Values estimated by a neural network for known or invented materials (not calculations)

At the ML-r2SCAN+rVV10 level, monoclinic Ba2 P3 Pt1 (#14) shows a modulus of elasticity in shear of 31.6 GPa.
At the ML-r2SCAN level, tetragonal Al8 Fe4 Pd1 (#139) shows a modulus of elasticity in shear of 85 GPa.
At the ML-r2SCAN level, hexagonal Mg2 Ni3 O10 (#191) shows a modulus of elasticity in shear of 64 GPa.
At the ML-r2SCAN level, monoclinic C1 O2 Sc3 (#15) shows a modulus of elasticity in shear of 137 GPa.
At the ML-r2SCAN level, tetragonal Cu7 P2 Sc1 (#139) shows a modulus of elasticity in shear of 49 GPa.
According to ML-r2SCAN, Pu4C2Cl5 (Immm) has a modulus of elasticity in shear of 22.8 GPa.
According to ML-r2SCAN, tetragonal Al3 Ca4 Ge8 Mn2 Zn3 (#139) has a modulus of elasticity in shear of 39.0 GPa.
At the ML-r2SCAN level, trigonal F9 In1 Ir2 O4 Se1 (#143) shows a modulus of elasticity in shear of 14.5 GPa.